Surrogate-model predictions

| Compound | Symmetry | Case | Theory | Result |
|---|---|---|---|---|
| β-Si3N4 | - | C on N's site next to Y on Si's site | ML-predicted HSE06 | binding energy evaluated at mid-gap -1.02 eV |
| molybdenite (MoS2) | P63/mmc | nearest-neighbour pair of the Si_Mo substitutional defect and the Be-on-Mo substitution | surrogate HSE06 | binding energy when E_F lies at the valence band's top 0.84 eV |
| diamond cubic Si | Fd-3m | extra, interstitial silicon atom beside scandium on the silicon site | ML-HSE06 | binding energy (positive if they attract) (Sc_Si(-1) + Si_i(+2) → Sc_Si–Si_i(+1)) 1.98 eV |
| monoclinic HfO2 | P21/c | Ba on Hf's site next to a vacancy of Hf | estimated HSE06 | binding energy for all-neutral constituents 2.66 eV |
| α-Al2O3 | - | missing O atom beside substitutional Fe on the Al sublattice | surrogate HSE06 | complex binding energy for total charge 0 1.69 eV |
| zinc-blende InP | - | Ge replacing an In atom paired with a Mo_In substitution | ML-estimated HSE06 | binding energy (positive if they attract) (Ge_In(+1) + Mo_In(0) → Ge_In–Mo_In(+1)) 0.02 eV |
| zinc-blende BAs | - | complex of Ta occupying one B site and the As monovacancy at nearest-neighbour separation | ML-estimated HSE06 | Fermi-level-dependent binding energy at the valence band's top 1.24 eV |
| Ge-I | - | Li interstitial beside substitutional Ag on the Ge sublattice | ML-HSE06 | binding energy (positive if they attract) (Ag_Ge(-1) + Li_i(+1) → Ag_Ge–Li_i(0)) 0.6 eV |
| InGaZnO4 | P2/m | nearest-neighbour pair of the Nb-on-Ga substitution and Ta on the Ga sublattice, an ordered alloy | estimated HSE06 | energy gain upon Nb_Ga(+2) + Ta_Ga(+2) + 2 e⁻ → Nb_Ga–Ta_Ga(+2) -0.63 eV |
| 4H-SiC | - | 1NN complex of one Se atom in place of a host Si atom with a single Sn atom replacing Si | ML-predicted HSE06 | stabilization energy of the pair in Se_Si(+1) + Sn_Si(0) → Se_Si–Sn_Si(+1) 0.03 eV |
| β-Ga2O3 | - | Li interstitial adjacent to F at an interstitial site | estimated HSE06 | complex binding energy for total charge 0 0.9 eV |
| hexagonal GaN | - | substitutional beryllium on the gallium sublattice paired with a Cr_i interstitial | surrogate HSE06 | E_B (neutral) 3.8 eV |